Approximate values from a learned model for possibly hypothetical materials (not calculations)

ML-DFT (r2SCAN) predicts that CuTiF6 (space group P-1) has a high-frequency edge of the phonon DOS of 727 cm-1.
ML-DFT (r2SCAN) gives tetragonal Ti2Ni2Sb (space group P4_2/mnm, no. 136) a high-frequency edge of the phonon DOS of 297 cm-1.